Predictions of a model fitted to DFT (not simulated directly).

Task: estimate the ML-r²SCAN result for NaPb₄Ta₃O₁₂ (Im3̄m, cubic).
Answer: shear wave velocity 2.7 km/s